| Compound | Symmetry | System | Theory | Remark | Result |
|---|---|---|---|---|---|
| amorphous Al96Si4 oxynitride with 50% N | - | - | ML-r2SCAN+rVV10 | a learned potential made the glass | Young's modulus of elasticity 202 GPa |
| Cd3LaAs3 | P63/mmc | - | ML-r2SCAN+rVV10 | - | electron band mass 0.3 mₑ |
| glassy S17Ge83 | - | - | ML-r2SCAN+rVV10 | a learned potential made the glass | Young's modulus of elasticity 68 GPa |
| KSbAs | P3121 | - | ML-r2SCAN+rVV10 | - | modulus of rigidity 10 GPa |
| a-Ca2La2O5 on top of 4H-SiC | - | - | ML-r2SCAN with hybrid band edges | a learned potential made the glass; this method failed a lab check | conduction-band offset (Ca2La2O5 minus 4H-SiC) -0.3 eV |
| ordered Sr2ZrBe2Se4.5S1.5 | P-1 | (001)-oriented surface, from the bulk band edges | ML-HSE06 | - | IP 5.8 eV |
| a-SiO2/a-HfO2 (oxide layer: 50% Tb + 50% In) | - | - | ML-r²SCAN | a learned potential made the glass; this method failed a lab check; the HfO2 is largely crystalline | Vth change -0.27 V |
| glassy 63.6Al2O3-23.4B2O3-13.1TiO2 (mol%) | - | - | ML-r2SCAN with HSE06's shift | a learned potential made the glass; this method failed a lab check | predicted Tauc band gap 4.3 eV |
| a-Al0.8Hf0.2O1.6 on top of 1L WSe2 | - | - | ML-r2SCAN with hybrid band edges | a learned potential made the glass; this method failed a lab check | conduction-band offset (Al0.8Hf0.2O1.6 minus WSe2) 1.5 eV |
| glassy 73.9Ta2O5-15.7ZrO2-10.4HfO2 (mol%) | - | - | ML-r2SCAN+rVV10 | a learned potential made the glass | mass per unit volume 7.5 g/cm^3 |
| junction between AlAs and In0.1875Al0.8125As0.6875Sb0.3125, coherently strained to (110)-oriented AlP0.875Sb0.125 | - | - | ML-HSE06 with spin–orbit coupling | this method failed a lab check | valence-band offset (AlAs minus In0.1875Al0.8125As0.6875Sb0.3125) -0.8 eV |
| Ag2CuSr3 | Pnma | (001)-oriented surface | ML-r2SCAN+rVV10 | - | WF 2.7 eV |